At the ML-r2SCAN+rVV10 level, amorphous germanium-tellurium-selenium (11 at.% Ge, 66 at.% Te and 23 at.% Se) (remark: a learned potential made the glass) shows a density of 5.28 g/cm³.